Estimated by a model fitted to DFT

At the ML-HSE06 level, C on O's site next to interstitial Na in C-type Sc2O3 (remark: shallow levels aren't counted) shows a +1/0 level below the conduction band minimum of 2.71 eV.
At the surrogate HSE06 level, substitutional Nb on the C sublattice diffusing with a C vacancy in charge state 0 in SiC (3C) shows a migration barrier of 5.37 eV.
At the surrogate HSE06 level, Hf at a site normally held by Zr immediately neighbouring Cl substituting for O in monoclinic ZrO2 (space group P21/c) (remark: shallow levels aren't counted) shows a +1/0 level relative to the VBM of 4.77 eV.
According to estimated HSE06, the Li_Hf-S_O pair in monoclinic HfO2 has a binding energy (positive if they attract) (Fermi level at the host's own trapped hole's level) of 3.89 eV.
According to ML-HSE06, one Ge atom in place of a host Zn atom in the first coordination shell of one Cu atom in place of a host Zn atom in wurtzite ZnO (space group P63mc) has a binding energy when E_F lies at the valence band's top of 0.01 eV.
At the ML-predicted r2SCAN level, the -2 state of Si_Al with a neighbouring V_Al in AlAs (zinc-blende) shows a long-range migration barrier of 2.39 eV.
According to estimated HSE06, N at an O site next to Ti on the Zn site in crystalline InGaZnO4, with Ga and Zn ordered in rows (remark: shallow levels aren't counted) has a transition level above valence band (+2/+1) of 0.73 eV.
At the ML-predicted HSE06 level, a single O interstitial and an interstitial Li atom on neighbouring sites in β-Ga2O3 (space group C2/m) (remark: shallow levels aren't counted) shows a transition level above valence band (+2/+1) of 0.97 eV.
At the ML-predicted HSE06 level, Fe on Al's site next to interstitial O in sapphire (Al2O3) shows a pair binding energy at total charge 0 of 0.47 eV.
At the surrogate HSE06 level, a C atom at an interstitial site beside P substituting for Sn in rutile SnO2 shows a binding energy at E_F = the valence band's top of -0.19 eV.
According to ML-predicted HSE06, Hf on the Si site paired with a Fe interstitial in alpha-quartz SiO2 (space group P3221) has an energy gain upon Hf_Si(0) + Fe_i(+1) → Hf_Si–Fe_i(+1) of 0.23 eV.
At the ML-estimated HSE06 level, a Na atom at an interstitial site next to a Si atom at an interstitial site in diamond cubic Si shows a binding energy (positive if they attract) (Na_i(+1) + Si_i(-1) + e⁻ → Na_i–Si_i(-1)) of 1.23 eV.
At the ML-r2SCAN level, the Zn_N–V_N complex in TiN (rock-salt) shows a hopping barrier for long-range diffusion of 3.45 eV.
According to surrogate HSE06, a complex of a Ga_B substitution and an extra, interstitial C atom in cubic BN has an energy lowering upon pairing, Ga_B(0) + C_i(+1) → Ga_B–C_i(+1) of 0.35 eV.
At the estimated HSE06 level, Li on Zr's site next to Si on Hf's site in HfZrO4 (space group Pc) (an ordered alloy) shows a pair binding energy for a Fermi level at the host's own trapped hole's level of 0.84 eV.
At the ML-estimated HSE06 level, a complex of an Al_Ge substitution and substitutional selenium on the oxygen sublattice in rutile GeO2 (remark: shallow levels aren't counted) shows a position of the +1/0 level above the VBM of 1.2 eV.
According to ML-estimated HSE06, Sb migration by the interstitial mechanism in Si3N4 (space group P63/m) (β-phase, charge +1) has an activation energy for migration of 0.1 eV.
According to ML-HSE06, a nearest-neighbor pair of a Se_O substitution and Ge in place of one Y atom in cubic Y2O3 (remark: shallow levels aren't counted) has a +1/-1 charge-state transition energy above the VBM of 3.76 eV.